FeLi3O12V4 (No. 9), at 300 K by ML-r2SCAN+U => phonon thermal conductivity of the isotopically pure crystal 2.6 W m⁻¹ K⁻¹
GaSe3 glass by ML-r2SCAN+D3 (remark: a learned potential made the glass) => formation energy per atom -0.3 eV atom⁻¹